Approximate values from a learned model for possibly hypothetical materials.

1. In6Ga6TeMoO24 (C2/m, no. 12): ML-r²SCAN ionic permittivity 16.8
2. bismuth(III) bromide (R-3c, no. 167): ML-r²SCAN and HSE06 ionic permittivity 8.7
3. Ag2HgSeI2 (P21): ML-r²SCAN and r²SCAN+rVV10 ionic permittivity 3.91
4. FeIn2AlO6 (R3, no. 146): ML-r²SCAN+U and HSE06 ionic permittivity 9.9
5. Lu4Be9Pb3O18 (Pm, no. 6): ML-r²SCAN ionic permittivity 16.9
6. AgMo(ScO4)2 (C2/m, no. 12): ML-r²SCAN+U and HSE06 ionic permittivity 25.1
7. Mg5BaN4 (Pmmn, no. 59): ML-r²SCAN ionic permittivity 12.2
8. LiAgNb2O4Cl4 (P2/c, no. 13): ML-r²SCAN ionic permittivity 11.2
9. Fe2Sb2Se3O15 (C2/m, no. 12): ML-r²SCAN+U and HSE06 ionic permittivity 11.6
10. In2WO4 (C2, no. 5): ML-r²SCAN ionic permittivity 22.4
11. dicalcium nitride hydride (Fd-3m, no. 227): ML-r²SCAN ionic permittivity 10.8
12. SrTmInO4 (Pmc21): ML-r²SCAN ionic permittivity 12.0
13. Ca3Ga2O6 (Pmc2_1, no. 26): ML-r²SCAN ionic permittivity 11.0
14. Mg3Al2SbP3 (P-4m2, no. 115): ML-r²SCAN and r²SCAN+rVV10 ionic permittivity 3.71
15. KNa3B4Se8 (P-1): ML-r²SCAN and r²SCAN+rVV10 ionic permittivity 3.86
16. RbYGeS4 (P2_1, no. 4): ML-r²SCAN ionic permittivity 4.9
17. Sr6Al6Ge2O19 (C2/m, no. 12): ML-r²SCAN ionic permittivity 7.0
18. YBiV2O8 (I-4m2, no. 119): ML-r²SCAN ionic permittivity 17.9
19. anhydrous calcium sulfate (I4_1/a, no. 88): ML-r²SCAN ionic permittivity 6.2
20. SrZnSb2O7 (P2_1/c, no. 14): ML-r²SCAN ionic permittivity 7.6
21. Ac3Zr2Mn3Ru3O21 (P-1): ML-r²SCAN ionic permittivity 16.3
22. Ca2CdSeS2 (P2_1/c, no. 14): ML-r²SCAN and r²SCAN+rVV10 ionic permittivity 7.4
23. Na23Nb8O32 (Cm): ML-r²SCAN ionic permittivity 8.9
24. Mg5Au2O8 (I4/mmm, no. 139): ML-r²SCAN ionic permittivity 6.5